A fitted model's guesses for materials that may not exist (not first-principles results):

| Compound | Symmetry | Functional | n |
|---|---|---|---|
| NaThLiAs2 | P-3m1 | ML-HSEsol, of the electrons alone, at long wavelengths | 3.0 |